monoclinic In$_{5}$Ga$_{2}$Sn$_{5}$ (C2/m, no. 12) | ML-r2SCAN meta-GGA | predicted E$_{gap}$ 0.0 eV
ZnGeP$_{2}$(110) covered by Al(100), fit 2 | ML-r²SCAN+rVV10 with HSE06 band edges (remark: this method failed a lab check) | n-type barrier height 1.0 eV
orthorhombic ScOS (Cmce, no. 64) | ML-HSE06 hybrid DFT | electronic dielectric constant 5.8
cubic Ba$_{8}$Au$_{4}$AsP$_{3}$ (Pm$\bar{3}$m, no. 221), temperature: 300 | ML-r²SCAN+rVV10 | lattice contribution to the thermal conductivity at 300 K (directional average, single isotope per element, r2SCAN + BTE) 0.9 W/(m K)